- Ba(110) on Ti-ended Ti3AlC2(0001) (312 MAX structure): ML-r2SCAN+rVV10 (remark: this method failed a lab check) contact angle 0 degrees
- Pb(111) on IrO2(100): ML-r2SCAN+rVV10 (remark: this method failed a lab check) contact angle 0 degrees
- CoAl(110) on HfN(110): ML-r2SCAN+rVV10 (remark: this method failed a lab check) contact angle 76 degrees
- Rh(111) on SrHfO3(001): ML-r2SCAN+rVV10 (remark: this method failed a lab check) contact angle 114 degrees